Estimates for ideal, clean interfaces

When a film of P-3m1 silver subfluoride (01-11) on Pm-3m barium zirconate (110) is calculated with ML-estimated r2SCAN+rVV10 (remark: this method failed a lab check: work of separation), the W$_{sep}$ is 1.5 J/m2.

We ran ML-estimated r2SCAN+rVV10 on P213 OsSi(110) on P21/m ZrSe3(001) and found that its W$_{sep}$ is 1.01 J/m2.

When the interface between cerium(001) and BaO-terminated cubic perovskite-type barium titanate (001) is calculated with ML-estimated r2SCAN+rVV10 (remark: this method failed a lab check: a work of adhesion's change between two substrates), the W$_{sep}$ is 1.08 J/m2.

When a film of Pm-3m ruthenium aluminide (100) on Pmmn Cu$_3$Sn(021) is calculated with ML-estimated r2SCAN+rVV10, the W$_{sep}$ is 3.89 J/m2.

When a film of Fm-3m PtIn$_2$(110) on Fm-3m cesium hexafluorogermanate (111) is calculated with ML-estimated r2SCAN+rVV10 (remark: this method failed a lab check: work of separation), the W$_{sep}$ is 0.21 J/m2.

We ran ML-estimated r2SCAN+rVV10 on a film of Fm-3m rhodium(100) on Pm-3m Mg$_3$NF$_3$(100) (remark: this method failed a lab check: work of separation) and found that its W$_{sep}$ is 1.72 J/m2.

When the interface between strontium(001) and anti-rutile-type dititanium nitride (101) is calculated with ML-estimated r2SCAN+rVV10 (remark: this method has passed no lab check, and failed one on pairs that react), the W$_{sep}$ is 1.42 J/m2.

When P21/m Ir4Si5(001) on P212121 BaSiO3(001) is calculated with ML-estimated r2SCAN+rVV10 (remark: this method failed a lab check: work of separation), the W$_{sep}$ is 1.11 J/m2.

We ran ML-estimated r2SCAN+rVV10 on a film of P4/nmm Ta$_2$Se(001) on P6/mmm aluminum diboride (10-12) and found that its W$_{sep}$ is 0.54 J/m2.

We ran ML-estimated r2SCAN+rVV10 on a film of Fd-3m germanium(100) on P4/nmm lanthanum oxyfluoride (001) and found that its W$_{sep}$ is 0.89 J/m2.

When a film of Fm-3m niobium carbide (100) on R-3m KLaO$_2$(0001) is calculated with ML-estimated r2SCAN+rVV10 (remark: this method failed a lab check: work of separation), the W$_{sep}$ is 0.33 J/m2.

We ran ML-estimated r2SCAN+rVV10 on Im-3m Na(110) on I-42d CuGaSe2(101) (remark: this method failed a lab check: work of separation) and found that its W$_{sep}$ is 1.17 J/m2.

We ran ML-estimated r2SCAN+rVV10 on a film of P6$_3$/mmc zinc(0001) on Pnma barium iodide (101) (remark: this method failed a lab check: work of separation) and found that its W$_{sep}$ is 0.25 J/m2.

When a film of Pnma Pd$_3$B(001) on P-3m1 hafnium disulfide (0001) is calculated with ML-estimated r2SCAN+rVV10 (remark: this method failed a lab check: work of separation), the W$_{sep}$ is 0.85 J/m2.

We ran ML-estimated r2SCAN+rVV10 on the interface between gold(001) and Mo-terminated A15-type trimolybdenum silicide (110) (remark: this method has passed no lab check, and failed one on pairs that react) and found that its W$_{sep}$ is 3.47 J/m2.

When a film of Pm-3m iron rhodium (110) on Fddd silver selenate (011) is calculated with ML-estimated r2SCAN+rVV10 (remark: this method failed a lab check: work of separation), the W$_{sep}$ is 1.82 J/m2.

We ran ML-estimated r2SCAN+rVV10 on a film of Pm-3m ErMg(110) on Pm-3m TaIr$_3$(100) and found that its W$_{sep}$ is 4.48 J/m2.

When a film of Pnnm platinum digermanide (010) on Pm-3m FeNi$_3$(111) is calculated with ML-estimated r2SCAN+rVV10, the W$_{sep}$ is 2.99 J/m2.

When a film of Fm-3m iridium(111) on I4/mmm tungsten disilicide (110) is calculated with ML-estimated r2SCAN+rVV10, the W$_{sep}$ is 5.37 J/m2.

We ran ML-estimated r2SCAN+rVV10 on the interface between Cu$_3$Au(111) and zircon-type yttrium orthovanadate (110) (remark: this method failed a lab check: a work of adhesion's change between two substrates) and found that its W$_{sep}$ is 0.68 J/m2.

We ran ML-estimated r2SCAN+rVV10 on a film of P4/mmm CuAu(110) on P4mm barium titanate (110) (remark: this method failed a lab check: work of separation) and found that its W$_{sep}$ is 1 J/m2.

When a film of Pm-3m PrMg(110) on Immm Ti$_3$B$_4$(001) is calculated with ML-estimated r2SCAN+rVV10, the W$_{sep}$ is 2 J/m2.

When a film of P6$_3$/mmc titanium(10-10) on R-3m RbHoS$_2$(10-14) is calculated with ML-estimated r2SCAN+rVV10 (remark: this method failed a lab check: work of separation), the W$_{sep}$ is 1.69 J/m2.

When a film of I4/mmm Mn$_2$Au(110) on Pmc2$_1$ AlInN$_2$(100) [wurtzite (11-20)] is calculated with ML-estimated r2SCAN+rVV10 (remark: this method failed a lab check: work of separation), the W$_{sep}$ is 2.05 J/m2.